Estimates from a network trained on simulations for real and hypothetical materials:

CuInHfSe4 in No. 74 | ML-r2SCAN | ε_∞ (r2SCAN): 12
NaMg4Bi3 in No. 166 | ML-r2SCAN | ε_∞ (r2SCAN): 12
Ba2Ag2ZnO2S2 in No. 64 | ML-HSE06 | electronic part of the relative permittivity (ε_el): 5.3
ZrGeHf2O7 in No. 5 | ML-r2SCAN | electronic part of the relative permittivity (ε_el): 4.8
ZnSb2S4 in No. 166 | ML-HSE06 | electronic part of the relative permittivity (ε_el): 11
Cs3Sc2I9 in No. 194 | ML-r2SCAN and r2SCAN+rVV10 | electronic part of the relative permittivity (ε_el): 3.9
KLi6TaO6 in R-3m | ML-r2SCAN | electronic part of the relative permittivity (ε_el): 3.2
calcium bromide in No. 61 | ML-r2SCAN | ε_∞ (r2SCAN): 3.2